Task: estimate the ML-r²SCAN+U on a learned potential's paths result for oxygen diffusion via vacancies in monoclinic Cu1 La4 O1 P4 in P2/m, no. 10 (ion charge: -2, path: the easiest).
Answer: migration barrier 1.99 eV

Task: estimate the ML-r²SCAN on a learned potential's paths result for calcium diffusion via vacancies in orthorhombic Ca2 Hf1 O4 in Pbam, no. 55 (ion charge: 2, path: the easiest).
Answer: migration barrier 0.75 eV

Task: estimate the ML-r²SCAN on a learned potential's paths result for yttrium diffusion via vacancies in tetragonal Au3 Ga1 Ge4 Y2 in P-4m2, no. 115 (path: the easiest).
Answer: migration barrier 2.31 eV

Q: What does ML-HSE06 on a learned potential's paths give for Sr migration by the interstitial mechanism in SrO in Fm-3m (charge: 2, path: the easiest)?
A: The migration barrier is 0.54 eV.

Task: estimate the ML-HSE06 on a learned potential's paths result for oxygen diffusing interstitially in tetragonal Ca2 Cu1 Hg1 O4 in P4/mmm, no. 123 (ion charge: -2, path: the easiest).
Answer: migration barrier 0.98 eV

Q: What does ML-r²SCAN on a learned potential's paths give for boron diffusion via vacancies in rhombohedral B6 Fe12 Y1 in R-3m, no. 166 (path: the easiest)?
A: The migration barrier is 2.10 eV.

Task: estimate the ML-r²SCAN+rVV10 on a learned potential's paths result for cadmium diffusing interstitially in cubic Cd1 S1 in F-43m, no. 216 (ion charge: 2, path: the easiest).
Answer: migration barrier 0.56 eV

Task: estimate the ML-r²SCAN on a learned potential's paths result for palladium diffusion via vacancies in hexagonal Pd7 Ta1 in P-6m2, no. 187 (path: the easiest).
Answer: migration barrier 0.91 eV

Q: What does ML-r²SCAN on a learned potential's paths give for cadmium diffusing interstitially in orthorhombic Cd1 Ir1 O3 in Cmcm, no. 63 (path: the easiest)?
A: The migration barrier is 0.43 eV.

Task: estimate the ML-r²SCAN on a learned potential's paths result for strontium diffusing interstitially in cubic O3 Sr1 Zr1 in Pm-3m, no. 221 (ion charge: 2, path: the easiest).
Answer: migration barrier 1.10 eV

Q: What does ML-r²SCAN on a learned potential's paths give for gadolinium diffusion via vacancies in monoclinic Gd3 N1 O1 S2 in C2/m, no. 12 (ion charge: -1, path: the easiest)?
A: The migration barrier is 2.14 eV.

Q: What does ML-r²SCAN on a learned potential's paths give for germanium diffusion via vacancies in monoclinic Co1 Ge2 La1 in P21/m, no. 11 (path: the easiest)?
A: The migration barrier is 1.27 eV.

Task: estimate the ML-HSE06 on a learned potential's paths result for Pd migration by the interstitial mechanism in PdSeO3 in Pnma (charge: 2, path: the easiest).
Answer: migration barrier 0.60 eV

Task: estimate the ML-r²SCAN on a learned potential's paths result for Y migration by the vacancy mechanism in Y2Si2O7 in Fd-3m (charge: 3, path: the easiest).
Answer: migration barrier 2.94 eV

Task: estimate the ML-r²SCAN on a learned potential's paths result for S migration by the interstitial mechanism in TeS in P4mm (path: the easiest).
Answer: migration barrier 0.40 eV

Task: estimate the ML-HSE06 on a learned potential's paths result for oxygen diffusion via vacancies in trigonal O in P3121, no. 152 (path: the easiest).
Answer: migration barrier 0.56 eV

Q: What does ML-HSE06 on a learned potential's paths give for silver diffusion via vacancies in tetragonal Ag1 Cr2 O8 Sc1 in I-4m2, no. 119 (ion charge: 1, path: the easiest)?
A: The migration barrier is 1.52 eV.

Q: What does ML-r²SCAN on a learned potential's paths give for aluminum diffusion via vacancies in monoclinic Al3 Co4 Ga1 La1 in C2/m, no. 12 (path: the easiest)?
A: The migration barrier is 1.33 eV.

Q: What does ML-r²SCAN on a learned potential's paths give for O migration by the vacancy mechanism in Ni3Al2O6 in I4/mmm (charge: -2, path: the easiest)?
A: The migration barrier is 1.13 eV.

Task: estimate the ML-HSE06 on a learned potential's paths result for bismuth diffusion via vacancies in monoclinic Bi2 O6 W1 in P2/c, no. 13 (ion charge: 2, path: the easiest).
Answer: migration barrier 1.96 eV

Task: estimate the ML-r²SCAN+U on a learned potential's paths result for lanthanum diffusing interstitially in monoclinic La1 N1 O3 in P21/c, no. 14 (ion charge: 3, path: the easiest).
Answer: migration barrier 1.42 eV

Task: estimate the ML-r²SCAN on a learned potential's paths result for Si migration by the interstitial mechanism in TaSi2 in P6222 (path: the easiest).
Answer: migration barrier 0.52 eV

Task: estimate the ML-r²SCAN on a learned potential's paths result for Rb migration by the vacancy mechanism in Rb2Bi2(SO3)3F2 in Cm (charge: 1, path: the easiest).
Answer: migration barrier 0.84 eV

Q: What does ML-r²SCAN on a learned potential's paths give for aluminum diffusion via vacancies in monoclinic Al13 Rh4 in C2/m, no. 12 (path: the easiest)?
A: The migration barrier is 0.49 eV.

Task: estimate the ML-r²SCAN on a learned potential's paths result for molybdenum diffusing interstitially in trigonal Mo2 W1 in P-31m, no. 162 (path: the easiest).
Answer: migration barrier 0.25 eV

Q: What does ML-r²SCAN on a learned potential's paths give for yttrium diffusion via vacancies in monoclinic Br1 O8 Si2 Y3 in C2/c, no. 15 (ion charge: 3, path: the easiest)?
A: The migration barrier is 2.70 eV.

Q: What does ML-r²SCAN+rVV10 on a learned potential's paths give for calcium diffusion via vacancies in orthorhombic Ba2 Ca3 in Immm, no. 71 (path: the easiest)?
A: The migration barrier is 0.48 eV.

Q: What does ML-r²SCAN on a learned potential's paths give for scandium diffusing interstitially in orthorhombic Mo1 O6 Sc2 in Pbcn, no. 60 (ion charge: 2, path: the easiest)?
A: The migration barrier is 1.28 eV.

Task: estimate the ML-r²SCAN on a learned potential's paths result for B migration by the vacancy mechanism in NdRu2B2 in I4/mmm (path: the easiest).
Answer: migration barrier 3.32 eV

Task: estimate the ML-r²SCAN+rVV10 on a learned potential's paths result for tellurium diffusion via vacancies in tetragonal Cd1 Te2 Zn1 in P-4m2, no. 115 (ion charge: -2, path: the easiest).
Answer: migration barrier 1.36 eV

Task: estimate the ML-r²SCAN on a learned potential's paths result for sulfur diffusing interstitially in rhombohedral Mg3 Mn1 S6 in R3, no. 146 (path: the easiest).
Answer: migration barrier 0.56 eV

Task: estimate the ML-r²SCAN on a learned potential's paths result for nickel diffusion via vacancies in NiAl2O4 spinel (ion charge: 2, path: the easiest).
Answer: migration barrier 0.92 eV